Machine-learning estimates, not calculations

{"formula": "tetragonal BiOCl (001) covered by cubic LaPd3 (100)", "xc": "surrogate r2SCAN+rVV10", "remark": "this method failed a lab check: work of separation", "ideal work of separation [J/m²]": 0.78}
{"formula": "orthorhombic Ba2In2O5 (100) covered by cubic PbSe (100)", "xc": "surrogate r2SCAN+rVV10", "ideal work of separation [J/m²]": 1.15}
{"formula": "tetragonal AlInP2 (112) [zincblende (110)] covered by cubic ZnGa2O4 (110)", "xc": "surrogate r2SCAN+rVV10", "ideal work of separation [J/m²]": 1.71}
{"formula": "orthorhombic TiGe2 (111) covered by B2 TbZn (100)", "xc": "surrogate r2SCAN+rVV10", "ideal work of separation [J/m²]": 2.83}
{"formula": "mullite-type Bi2Al4O9 (100) covered by orthorhombic SrZrO3 (001)", "xc": "surrogate r2SCAN+rVV10", "ideal work of separation [J/m²]": 0.89}
{"formula": "hexagonal close-packed Os (0001) covered by orthorhombic Ti9Se2 (010)", "xc": "surrogate r2SCAN+rVV10", "ideal work of separation [J/m²]": 3.58}
{"formula": "Pnma Ni2Si(001) on Fm-3m Cu(110)", "xc": "surrogate r2SCAN+rVV10", "ideal work of separation [J/m²]": 4.2}
{"formula": "P63mc MoN(10-11) on I4/mcm Ta2B(101)", "xc": "surrogate r2SCAN+rVV10", "ideal work of separation [J/m²]": 5.36}
{"formula": "cubic Cu3NbS4 (110) covered by rhombohedral BiAlO3 (11-20)", "xc": "surrogate r2SCAN+rVV10", "ideal work of separation [J/m²]": 0.96}
{"formula": "hexagonal YSi2 (11-20) covered by body-centered cubic Na (110)", "xc": "surrogate r2SCAN+rVV10", "ideal work of separation [J/m²]": 0.9}
{"formula": "hexagonal Ta2AlC (0001) covered by cubic LaRu2 (110)", "xc": "surrogate r2SCAN+rVV10", "ideal work of separation [J/m²]": 4.8}
{"formula": "P6222 NbGe2(10-10) on F-43m LiAlGe(110)", "xc": "surrogate r2SCAN+rVV10", "remark": "this method failed a lab check: work of separation", "ideal work of separation [J/m²]": 1.66}